Surrogate-model predictions

I4/mcm Mo5Ge3(101) on R-3c Ga2O3(01-12) was studied in surrogate r2SCAN+rVV10 (remark: this method failed a lab check: work of separation), where its work of separation equals 2.06 J/m². HfIr₃(110) [Pm3̄m] on Sb₂Se₃(101) [Pnma] was studied in surrogate r2SCAN+rVV10 (remark: this method failed a lab check: work of separation), where its work of separation equals 2.79 J/m².